Surrogate-model predictions

Calculations on cubic ZnS(100) grown on hexagonal GaN(10-10) with estimated r²SCAN+rVV10 yield a work of separation of 1.2 J/m².
With estimated r²SCAN+rVV10, we obtain for cubic CaS(100) grown on NaCl-type KH(110) a work of separation of 0.45 J/m².
Calculations on cubic LaCd(100) grown on L12 NbRh3(111) with estimated r²SCAN+rVV10 yield a work of separation of 3.48 J/m².
With estimated r²SCAN+rVV10, we obtain for tetragonal V3B2(100) grown on monoclinic LuNbO4(110) (remark: this method failed a lab check: work of separation) a work of separation of 2.01 J/m².
Calculations on tetragonal ZrS(001) grown on hexagonal Pm(0001) with estimated r²SCAN+rVV10 yield a work of separation of 1.68 J/m².
With estimated r²SCAN+rVV10, we obtain for cubic Mo3Ga(111) grown on rhombohedral SmSI(0001) (remark: this method failed a lab check: work of separation) a work of separation of 0.87 J/m².
Calculations on Pu2C3-type Y2C3(100) grown on cubic AgBr(100) with estimated r²SCAN+rVV10 (remark: this method failed a lab check: work of separation) yield a work of separation of 1.53 J/m².
Calculations on B1 NdSb(100) grown on zinc-blende BN(110) with estimated r²SCAN+rVV10 (remark: this method failed a lab check: work of separation) yield a work of separation of 0.65 J/m².